Neural-network predictions for known or invented materials (not first-principles results):

We ran ML-r2SCAN+rVV10 on Sr(111) on SnO2(110) (rutile structure) (remark: this method failed a lab check) and found that its W_sep is 2.76 J/m².
When interstitial Li in Sc6WO12 (R-3) is calculated with ML-DD-RSH-CAM (remark: further charges may be stable), the charge-state transition level (+/0) referenced to the VBM is 4.64 eV.
We ran ML-r2SCAN, quasi-harmonic to first order on Mn5Cu10Al16 (F-43m) and found that its r2SCAN-calculated average linear thermal expansivity at T = 300 K is 15.0 ppm/°C.
When BeTe(001) contacted by TiSi is calculated with ML-r2SCAN, the γ_int is 1.07 J/m².
We ran ML-r2SCAN on AlF₅K₂ (P4/mmm, #123) and found that its optical permittivity ε_opt is 1.86.
When single-layer α-In₂Se₃ (octahedral In down)/Au(110) is calculated with ML-r2SCAN+rVV10, the unrelaxed work of separation W_sep is 0.87 J/m².
When the (111) surface of CeSiBO5 (P21/c) (from the bulk band edges) is calculated with ML-HSE06, the VBM depth below vacuum is 6.59 eV.
When the (110) surface of Zn2MgWO6 (Fm-3m) is calculated with ML-r2SCAN+rVV10, the specific surface energy is 1.06 J/m².
When a (10-1) slab of AgIn₄Li₅Sc₂Te₁₂ (C2, #5) is calculated with ML-r2SCAN, the specific surface energy is 0.33 J/m².
We ran ML-HSE06+SOC on the CdS₁₋ₓSeₓ (x = 0.0625)/InₓAl₁₋ₓAs (x = 0.25) heterojunction grown on GaAs(110) (remark: this method failed a lab check) and found that its conduction band discontinuity ΔE_c (positive if higher in the second layer) is 0.80 eV.
We ran ML-r2SCAN on gallium aluminum oxide glass (Ga₀.₈Al₀.₂O₁.₅) (remark: a learned potential made the glass) and found that its predicted E_g including tail states is 3.26 eV.
When amorphous Si43Fe41Ta16 oxide is calculated with ML-r2SCAN (remark: a learned potential made the glass), the static relative permittivity is 8.3.
We ran ML-r2SCAN on a (121) slab of CuGd₃O₂S₃ (Pnma, #62) (from the bulk band edges) and found that its VBM depth below vacuum is 4.71 eV.
When BiO₆OsSr₂ (C2/m, #12) is calculated with ML-r2SCAN, the modulus of rigidity is 41.8 GPa.
When a (310) slab of GeLa₄Y₅ (I4/m, #87) is calculated with ML-r2SCAN, the specific surface energy is 0.86 J/m².
We ran ML-r2SCAN+rVV10 with HSE06 band edges on RuAl(110) on top of GaPO₄(01−12) (berlinite structure) and found that its n-type Schottky barrier is 2.45 eV.
When single-layer SnS/TaC(100) is calculated with ML-r2SCAN+rVV10 with HSE06 band edges (remark: this method failed a lab check), the n-type Schottky barrier is 0.54 eV.
When the N_{O} defect in GeO₆S₂ (P2₁/c, #14) (at the allowed chemical potentials that minimize its formation energy) is calculated with ML-r2SCAN with HSE06 band edges (remark: further charges may be stable), the formation energy (E_F = E_g/2) is 3.25 eV.
When single-layer Sb₂Te₃/ZrSiTe is calculated with ML-r2SCAN+rVV10 with HSE06 band edges (remark: this method failed a lab check), the n-type Schottky barrier is 0.39 eV.
We ran ML-BEEF-vdW, on RPBE's structures on a (110) slab of AgMnPt₇Y (P4/mmm, #123) and found that its adsorption energy ΔE_O calculated with the BEEF-vdW functional is 0.26 eV.
We ran ML-r2SCAN with HSE06 band edges on Si(001) contacted by VPd₂, with Al segregated at the interface (remark: this method failed a lab check) and found that its n-type Schottky barrier is 0.62 eV.
When Ca₄Mo₃Nb₃O₁₈Sr₂ (P-6m2, #187) is calculated with ML-HSE06, the predicted band gap E_g is 0.95 eV.
We ran ML-r2SCAN on a (100) slab of BeSe (F-43m, #216) (from the bulk band edges) and found that its VBM depth below vacuum is 5.86 eV.
When GeK₂Pb (I4₁cd, #110) is calculated with ML-r2SCAN, the modulus of rigidity is 8.4 GPa.
When HfTaLuOx glass (Hf:Ta:Lu = 58:27:15) is calculated with ML-r2SCAN (remark: a learned potential made the glass), the static relative permittivity is 18.4.
When Fe2AlS4 (P-62m) is calculated with an ML model of the bands' velocities (r2SCAN, with PBEsol's spin-orbit correction), the plasma energy ħω_p (r2SCAN) is 1.16 eV.
We ran ML-r2SCAN on the v_{Ac}⁰ defect in Ac₃AsO₁₈P₂Sr₆ (P1, #1) (in the actinium-rich limit) and found that its ΔE_f is 10.77 eV.
When AuCdNi₃ (R3, #146) is calculated with ML-r2SCAN, the electrical resistivity at 300 K is 12.2 uOhm cm.
When Al₄GaLa₂Zn₃ (P-4m2, #115) is calculated with ML-r2SCAN, the intraband plasma frequency is 3.73 eV.
When B₁₁FO₂₀Ra₄ (Cmc2₁, #36) is calculated with ML-r2SCAN, the m_e* is 0.58 m0.
When CF₂Y₂ (P-3m1, #164) is calculated with ML-r2SCAN and r2SCAN+rVV10, the optical permittivity ε_opt is 6.04.
We ran ML-r2SCAN+rVV10 on Ta₂O₅(100) deposited on KBrO₃(11-20) (remark: this method failed a lab check) and found that its W_sep is 0.71 J/m².